A fitted model's guesses for known or invented materials (not simulated directly).

[ML-r2SCAN and HSE06] Na2CuF4 in P21/c: high-frequency polarizability α∞ = 4.96 Å³ per formula unit
[ML-HSE] Sr2YVGe2O10 in Cmc21: high-frequency polarizability α∞ = 23.6 Å³ per formula unit
[ML-HSE] Ca3(TlO3)As in P63/mmc: high-frequency polarizability α∞ = 22.3 Å³ per formula unit
[ML-r²SCAN] Sr5(VO4)3Br in P63/m: high-frequency polarizability α∞ = 37.2 Å³ per formula unit
[ML-r²SCAN] InBi2ScO6 in R3: high-frequency polarizability α∞ = 20.0 Å³ per formula unit
[ML-r²SCAN] IrBiS in Pca21: high-frequency polarizability α∞ = 12.0 Å³ per formula unit
[ML-r2SCAN and HSE06] Sr2GdNbO6 in P21/c: high-frequency polarizability α∞ = 17.2 Å³ per formula unit
[ML-HSE] SnTa2O6 in Pc: high-frequency polarizability α∞ = 16.7 Å³ per formula unit
[ML-HSE] TbNbO4 in P2/c: high-frequency polarizability α∞ = 9.3 Å³ per formula unit
[ML-HSE] Sr3Si2B6O16 in P-1: high-frequency polarizability α∞ = 25.9 Å³ per formula unit
[ML-r²SCAN] KPdClO6 in P312: high-frequency polarizability α∞ = 15.1 Å³ per formula unit
[ML-r²SCAN] Ho2(CN2)3 in R-3c: high-frequency polarizability α∞ = 18.7 Å³ per formula unit
[ML-HSE] LiIn3Cr2Se8(SeH)6 in P-1: high-frequency polarizability α∞ = 79 Å³ per formula unit
[ML-HSE] Ba2NpF8 in C2/m: high-frequency polarizability α∞ = 13.7 Å³ per formula unit
[ML-r2SCAN+U and HSE06] Ca3Mo4ClO10F in C2/m: high-frequency polarizability α∞ = 33.5 Å³ per formula unit
[ML-HSE] Nd2O2(O2) in C2/m: high-frequency polarizability α∞ = 6.68 Å³ per formula unit
[ML-HSE] Rb2TeO3 in P21/c: high-frequency polarizability α∞ = 11.5 Å³ per formula unit
[ML-HSE] Zn4SrS5 in P3m1: high-frequency polarizability α∞ = 28.9 Å³ per formula unit
[ML-r2SCAN+U+rVV10 and HSE06] K2NpInFe3Br12 in P21/c: high-frequency polarizability α∞ = 62.2 Å³ per formula unit
[ML-HSE] BaSiSe3 in C2/m: high-frequency polarizability α∞ = 21.1 Å³ per formula unit
[ML-HSE] pyrochlore Sm2Pt2O7: high-frequency polarizability α∞ = 20.1 Å³ per formula unit
[ML-HSE] Rb2SrAs4O12 in P4/nbm: high-frequency polarizability α∞ = 26.5 Å³ per formula unit
[ML-HSE] Sr2CaMg3F12 in I222: high-frequency polarizability α∞ = 14.7 Å³ per formula unit
[ML-PBEsol+U] K2Ga2Sb2O7 in P-3: high-frequency polarizability α∞ = 24.1 Å³ per formula unit